Ba2Pd6SiAl (space group R-3m) by ML-r²SCAN => VLT (10 nm film) 27.0 %
Al2Hf2O7 (space group Fd-3m), at 300 K by ML-r²SCAN => median phonon MFP for thermal transport 7.2 nm
Y2Zr2BP (space group #139) by ML-r2SCAN+rVV10 => imaginary dielectric function ε_2(633 nm) 14.9
Fr2SrU2O7 (space group #139) by ML-r2SCAN+U => largest magnetic moment from the spin density integrated over an atomic sphere 0.90 Bohr magnetons
Fm-3m CdO(100) on Cmce BaB2Se6(001) by ML-r2SCAN+rVV10 => interface dipole potential step ΔV -0.18 eV
BiYMoO6 (space group #72) by ML-r2SCAN shifted to the HSE06 gap => photovoltaic efficiency limit of a 0.5 μm film from direct optical transitions 1.3 %
FrAlF4 (space group #127) by ML-r²SCAN => m_e*[001] 0.45 m0
ScAu9In2 (space group #123), neutral gold vacancy, in the gold-rich limit by ML-r²SCAN => unrelaxed formation energy E_f 0.53 eV
FeAgSn2 (space group #164) by ML-r²SCAN => volume-normalised absorption cross-section of a small spherical particle in water over 400–700 nm 13.3 μm²/μm³
Tl(SO4)F (space group #2) by ML-r²SCAN => optical index n 1.73
Hf2NiGa (space group #11) by ML-r²SCAN => minimum unscreened plasma energy over polarizations 2.78 eV
SiRh6Ga12 (space group #166) by ML-r²SCAN => width of the energy range where the principal components of Re ε differ in sign 0.000 eV